Estimates, from a fitted model

# ML-estimated bulk modulus [GPa]; ML-estimated average atomic volume [Å³]; ML-estimated melting temperature T_m [kelvin]; ML-estimated thermal conductivity [W/m·K]; ML-estimated θ_D [K]
Ca4Cr3As3P = 59, 21, 1628, 2.15, 310
GaBRh = 187, 11.7, 1364, 23.1, 420
InN2 = 165, 11.8, 1285, 28.6, 460
Co0.4Ti2.6O4 = 188, 10.6, 1942, 3.17, 630
TlFe2Br6Cl3 = 13.2, 31, 470, 0.88, 130
GaV3O9 = 44.9, 14.2, 1084, 3.15, 400
OHf4O3 = 226, 12.1, 2887, 12.6, 420
In7AlP8 = 71, 25, 1294, 12.0, 310
CeGe2P2 = 74, 21, 1431, 3.85, 330
Sm2Sr0.8Ba0.2B2O7 = 120, 12.7, 1813, 1.66, 420
TaB4 = 281, 8.3, 2724, 61, 700
MnZr2N2O2 = 184, 12.2, 2154, 5.5, 520
B6S = 180, 8.8, 2425, 66, 1200
Sn3Pt = 94, 23, 967, 17.6, 220
La2Nb3TeIO13 = 92, 15.2, 1580, 1.26, 340
Bi0.27Sb1.73O3 = 39.7, 16.5, 985, 1.37, 260